| Formula | Symmetry | System | Method | Remark | Result |
|---|---|---|---|---|---|
| Al2O3 (100) (C2/m) on a KPrTe2 (10-14) (R-3m) substrate, fit 2 | - | - | ML-r2SCAN+rVV10 with HSE06 band edges | 4f levels left out | valence band lineup (Al2O3 measured from KPrTe2) -3.46 eV |
| amorphous Sb95Y5 oxynitride with 20% N | - | - | ML-DFT (r2SCAN) | a learned potential made the glass | estimated E_gap (incl. tail states) 2.15 eV |
| YCoZnGe2 | Pmma | - | ML-DFT (r2SCAN) | - | formation energy from the elements -0.47 eV atom⁻¹ |
| CuBS2 (103) (I-42d) covered by NbSe2 (0001) (P6_3/mmc) | - | - | ML-r2SCAN+rVV10 with HSE06 band edges | this method failed a lab check | Schottky barrier to the conduction band 1.97 eV |
| calcium gadolinium zinc antimonide CaGd5ZnSb5 | Pm, #6 | - | ML-r2SCAN+rVV10 | - | modulus of rigidity 37.4 GPa |
| amorphous Y0.62Co0.19Hf0.1P0.09 alloy | - | - | ML-DFT (r2SCAN) | a learned potential made the glass | material density 5.74 g/cm³ |
| calcium orthostannate | Fd-3m, #227 | pair of Ca_Sn and Sn_Ca antisite defects, charge: 0 | ML-DFT (r2SCAN) | - | formation energy of a close antisite pair 2.44 eV |
| Sn2GeRuS4 | P1 | - | ML-r2SCAN+rVV10 | - | lattice contribution to the thermal conductivity at room temperature (directional average, single isotope per element, r2SCAN + BTE) 9.7 W/(m K) |
| amorphous Si84Co10B6 oxide | - | - | ML-r2SCAN+rVV10 | a learned potential made the glass | formation energy -2.88 eV atom⁻¹ |
| uranium manganese silicide UMn2Si2 | I4/mmm, #139 | - | ML-DFT (r2SCAN) | - | formation energy from the elements -0.48 eV atom⁻¹ |
| β-Ga2O3 (100)–Y5Ge3 interface | - | - | ML-r2SCAN with HSE06 band edges | this method failed a lab check | Schottky barrier to the conduction band 0.06 eV |
| SiO2/HfO2 (amorphous, oxide dipole layer with Dy/Ti = 75/25) | - | - | ML-DFT (r2SCAN) | a learned potential made the glass; this method failed a lab check; the HfO2 is largely crystalline | threshold voltage shift -0.279 V |
| LuNiSb (110) (F-43m) on a KF (100) (Fm-3m) substrate | - | - | ML-r2SCAN+rVV10 with HSE06 band edges | - | valence band lineup (LuNiSb measured from KF) 7.04 eV |
| Ba4Ga6O12(O2) | R3m | (11-23) surface | ML-DFT (r2SCAN) | - | ionization potential 4.83 eV |
| TaTi24V3W4 intermetallic | P4_2/m, #84 | - | ML-DFT (r2SCAN) | - | formation energy from the elements 0.06 eV atom⁻¹ |
| silver iridium fluoride Ag3IrF7 | Cm, #8 | - | ML-hybrid DFT (HSE06) | - | estimated energy gap 1.48 eV |
| RbLaZnTe3 | C2/m | (20-1) surface | ML-DFT (r2SCAN) | - | ionization potential 4.40 eV |
| Hf in Ta at 750 K | - | - | ML-DFT (r2SCAN) | - | Gibbs free energy of grain boundary segregation -0.44 eV |
| SnAu7 intermetallic | Pm-3m, #221 | (210) facet | an ML model of the study of adsorption in HSE06 (starting from r2SCAN's structures) | - | H adsorption energy (HSE06) 0.04 eV |
| Tl3Al in contact with a-HfO2 | - | - | ML-DFT (r2SCAN) | a learned potential made the glass; this method failed a lab check | eWF 3.63 eV |
| Sb2S3 (100) (Pnma) covered by FePd (001) (P4/mmm) | - | - | ML-r2SCAN+rVV10 with HSE06 band edges | this method failed a lab check | Schottky barrier to the conduction band 0.77 eV |
| monolayer WSi2N4 on Pb(111) | - | - | ML-r2SCAN+rVV10 with HSE06 band edges | this method failed a lab check | Schottky barrier to the conduction band 0.64 eV |
| Pd (100)/single-layer TiS3 | - | - | ML-r2SCAN+rVV10 | - | energy per unit area to separate the interface into unrelaxed slabs 1.92 J/m2 |
| amorphous germanium strontium magnesium oxynitride (Sr/(Ge+Sr+Mg) = 0.26, Mg/(Ge+Sr+Mg) = 0.24, N/(N+O) = 0.32) | - | - | ML-DFT (r2SCAN) | a learned potential made the glass | formation energy -2.01 eV atom⁻¹ |